| compound | space group | functional | estimated lowest direct bandgap [eV] |
|---|---|---|---|
| CdBr | P6222 | ML-HSE06+D3 | 2.56 |
| PdGeO4 | No. 10 | ML-HSE | 1.90 |